Machine-learning estimates, not calculations

Crystal	Method	Work of separation W_sep [J m⁻²]
Cr2O3(01-12) (R-3c) grown on ScPO4(110) (I4_1/amd)	ML-r²SCAN+rVV10	0.99